ML-r²SCAN+rVV10 with HSE06 band edges gives a TaN(10-11) (P-6m2)/α-SnWO4(010) stack (remark: this method failed a lab check) an n-type Schottky barrier of -0.04 eV.
ML-r²SCAN with HSE06 band edges predicts that the oxygen self-interstitial in MgWO4 (magnesium tungsten oxide) [I41/a] (under the most favorable growth conditions for the defect) (remark: further charges may be stable) has an energy of defect formation with the Fermi level at the gap centre of 2.95 eV.
ML-r²SCAN+rVV10 with HSE06 band edges gives the Li2CO3(001) (zabuyelite structure)–Pt(111) interface an n-type Schottky barrier of 5.04 eV.
ML-r²SCAN gives a dilute Ge solute in Cr [Im-3m] an E_sol relative to the pure solute element of 0.01 eV.
ML-r²SCAN, quasi-harmonic to first order predicts that Cu2Ag6Cd3In2 [Pmma] has a direction-averaged linear expansion coefficient α_L(300 K) computed with the r2SCAN functional of 22.1 10⁻⁶/K.
ML-r²SCAN gives Ta3Ir12Ga2 [C2/m] a formation energy of -0.54 eV/atom.
ML-r²SCAN gives Y8Zn2Mg [C2/m] an estimated E_gap of 0.00 eV.
ML-HSE gives CsTaO3 [Pm-3m] a formation energy of -2.53 eV/atom.
ML-r²SCAN predicts that Cu2CdRb2Se5 [C2221] has a formation energy of -0.65 eV/atom.
ML-r²SCAN+rVV10 predicts that 1L ZrS2 on a Pd(110) electrode has an unrelaxed interfacial cleavage energy of 1.80 J/m^2.
ML-HSE gives a neutral Se vacancy in Ca2NdNbSe6 [Pc] (Se-rich) an E_form of 2.21 eV.
ML-r²SCAN+U gives MnSnPt2O6 [P2/m] a formation energy of -1.33 eV/atom.